Estimates, from a fitted model

# ML-estimated elastic stiffness constant C13 [gigapascals]; ML-estimated formation enthalpy [eV/at.]
Ca5Al3Sb3O12F10 | 56 -3.2
Mn2.24Sn1.76 | 28.0 -0.08
Ni0.25Co0.75Bi | 61 0.07
TlInS0.2Se1.8 | 14.7 -0.57
Pt2Mg | 116 -0.60
Y3As2Sn7 | 42.5 -0.66
NiGa9La2Ge2 | 52 -0.48
Ni3AsP | 128 -0.43